# Surrogate-model predictions for materials that may not exist (not first-principles results)

Calculations on rhombohedral La2CaIn9 (space group R3m) with ML-DFT-r2SCAN yield a C12 of 37 GPa.

Calculations on cubic La3HfSc3CuPd14 (space group F-43m) with ML-DFT-r2SCAN yield a reflectance (λ = 550 nm) of 54 %.

Calculations on rhombohedral Hf3Ta2N5 (space group R-3m) with ML-DFT-r2SCAN yield a vibrational Helmholtz free energy at 100 K of 56 meV/atom.

With ML-DFT-r2SCAN, we obtain for a neutral Zn vacancy in TiZrZnN (space group Cmcm) a vacancy-induced change in total magnetic moment of 0.00 Bohr magnetons.

With ML-DFT-r2SCAN, we obtain for a cubic Ir2VZr(111) slab (space group Fm-3m) an isotropic part of the surface stress tensor (positive for tension) of 2.1 N/m.

With ML-DFT-r2SCAN, we obtain for monoclinic Mn2CoIr (space group Cc) an abs(P(E_F)) of 1 %.

With ML-r²SCAN+rVV10, we obtain for tetragonal Ba2NiRuSi2 (space group P-4m2) a reflectance (λ = 650 nm) of 44 %.

With ML-DFT-r2SCAN, we obtain for tetragonal Y2Al3Ga5Si3 (space group I4/mmm) a C11 of 117 GPa.

With ML-DFT-r2SCAN, we obtain for monoclinic Zr3IrSn3 (space group C2/m) a lowest-energy plasmon of 16 eV.

Calculations on orthorhombic Sr12Mg12GaAg8Sn3 (space group Pmma) with ML-DFT-r2SCAN yield an avg. Im ε_inter for λ from 800 to 2500 nm of 38.

Calculations on a monoclinic ScAsSe3(103) slab (space group P21/m) (from the bulk band edges) with ML-r²SCAN+rVV10 yield a CBM depth below vacuum of 4.7 eV.

With ML-DFT-r2SCAN, we obtain for tetragonal LaTi2Co2 (space group I4/mmm) an ε_2 at 633 nm of 27.

Calculations on triclinic CdSnCu (space group P-1) with ML-r²SCAN+rVV10 yield a quasi-static Q_LSPR (−ε_1/ε_2) at 633 nm of 0.7.

With ML-r²SCAN+rVV10, we obtain for monoclinic DyCuSb2 (space group P2/m) a vibrational Helmholtz free energy at 600 K of -215 meV/atom.

Calculations on trigonal KScMnBr6 (space group P-31c) with ML-r²SCAN+U+rVV10 shifted to the HSE06 gap yield a n(E ⊥ c) at 589 nm of 1.9.

Calculations on rhombohedral Rb7AgBi4 (space group R-3m) with ML-r²SCAN+rVV10 yield a valence band DOS mass of 5 m0.

With ML-DFT-r2SCAN, we obtain for Na12NiRu3O28 (space group P1) a saturation magnetic polarisation J_s of 0.02 T.

Calculations on La2OSeBr2 (space group R-3m) with ML-DFT-r2SCAN yield a conduction-band effective mass parallel to the ab plane of 1.4 m0.

Calculations on Sc8Zr4In (space group C2/m) with ML-DFT-r2SCAN yield an Im ε_inter at ħω = 0.5 eV of 77.

Calculations on La3Pd4 (space group R-3) with ML-DFT-r2SCAN yield a total DOS at the Fermi energy calculated with SOC of 0.58 per eV per atom.

With ML-r²SCAN+rVV10, we obtain for tetragonal AlGaAs2(112) [zincblende (110)]/GaInN2(100) [Pmc21] [wurtzite (11-20)] an interface dipole barrier of 0.5 eV.

With ML-r²SCAN+rVV10, we obtain for monoclinic Ac5ZnSe4 (space group Cm) a ρλ of 38 ×10⁻¹⁶ Ω m².

Calculations on orthorhombic Ti6SiN4 (space group Cmcm) with ML-DFT-r2SCAN yield a C12 of 156 GPa.

Calculations on hexagonal Zr4TiPd14Pt2 (space group P63/mmc) with ML-DFT-r2SCAN yield a C33 of 295 GPa.